Surrogate-model predictions

Crystal & Theory & Ideal work of separation (W$_{sep}$) [J/m²] \\
\hline
Fm-3m LiF(100) on Fd-3m MgAl2O4(110) & ML-r2SCAN+rVV10 & 0.58 \\